# Neural-network predictions for possibly hypothetical materials (not first-principles results)

ML-r2SCAN meta-GGA gives Sc₆InZn₂ (space group P4₂/mnm, tetragonal) a total magnetic moment per atom of 0.01 Bohr magnetons per atom. ML-r2SCAN meta-GGA gives LaCu2SnGa (space group P4/nmm) a luminous transmittance of a 10 nm thick film of 31 %. ML-r2SCAN meta-GGA gives Lu₂Ag₂P₄S₁₃ (space group P-31c, trigonal) an average phonon frequency of 246 cm-1. ML-r²SCAN+U predicts that NbV₃O₈ (space group Immm, orthorhombic) has an energy by which FM order is favored over the best competing order of 5 meV per magnetic atom. ML-r2SCAN meta-GGA predicts that Ni2Zn6Sc (space group Pma2) has an imaginary part of the interband dielectric function at 1.5 eV of 21. ML-r2SCAN meta-GGA predicts that K₂NiS₂ (space group Immm, orthorhombic) (absolute temperature 300 K) has a median group speed of heat-conducting phonon modes of 2.8 km s⁻¹. ML-r²SCAN with HSE06 band edges gives the Al self-interstitial in thulium aluminum garnet (space group Pmna, orthorhombic) (at the chemical potential limit most favorable to the defect) (remark: further charges may be stable) an E_f(q = 0, E_F = E_VBM) of 7.2 eV. ML-r²SCAN with HSE06 band edges gives a Ga-on-La antisite defect in lanthanum gallate (space group R-3c, rhombohedral) (at the chemical potential limit most favorable to the defect) (remark: further charges may be stable) an E_f(q = +1, E_F = E_VBM) of 1.5 eV.